Ni4Mg7Y3(001) surface (C2/m); ML-r2SCAN meta-GGA; electron work function: 3.37 eV
BiSI(0001) surface (P-3m1); ML-r2SCAN+rVV10; IP: 6.34 eV
glassy Al30Se62S8 (at.%); ML-HSE06 hybrid DFT (remark: a learned potential made the glass); estimated gap without tail states: 2.67 eV
amorphous Ni79Al14Mo7; ML-r2SCAN meta-GGA (remark: a learned potential made the glass); formation energy E_f: -0.08 eV/atom
a-SiO2/a-HfO2 heterostructure with a ternary oxide interlayer of 75 cation% Rb and 25 cation% Bi; ML-r2SCAN meta-GGA (remark: a learned potential made the glass; this method failed a lab check; the HfO2 is largely crystalline); threshold voltage shift: -1.814 V
amorphous Ga32Si19Ge14Te26S9; an ML model of a learned potential; dens.: 4.58 g/cm3
NiMgS2 (P-3m1); ML-HSE06+D3; ΔH_f: -1.08 eV/atom
NbNiP (Pnma), (210) surface; ML-r2SCAN meta-GGA; E_ads(F) from r2SCAN: -1.52 eV
Sr2Si (Pnma), N on Si's site, in the growth that favours it most; ML-r2SCAN with HSE06 band edges (remark: further charges may be stable); defect formation energy E^f for a mid-gap Fermi level: 1.03 eV
copper(100)–single-layer WSSe (S side down) interface; ML-r2SCAN+rVV10; ideal work of separation (unrelaxed): 0.96 J/m2
Sn4Al9Ce3Ba12 (P4/mmm); ML-HSE06 hybrid DFT; estimated energy band gap: 0.00 eV
FeMn7Ge4(010) surface (Immm); ML-r2SCAN meta-GGA; surface energy: 1.15 J/m2
copper(001)–strontium molybdate (001) interface; ML-r2SCAN+rVV10 with HSE06 band edges; electron barrier height: 0.80 eV
Er2O2S (P-3m1); ML-r2SCAN+rVV10; lattice contribution to the thermal conductivity at room temperature (directional average, single isotope per element, r2SCAN + BTE): 18.0 W/m-K
gallium nitride (0001) covered by platinum silicide; ML-r2SCAN with HSE06 band edges (remark: this method failed a lab check); electron barrier height: 1.06 eV
NpCl3F (C2/m); ML-HSE06 hybrid DFT; estimated energy band gap: 2.93 eV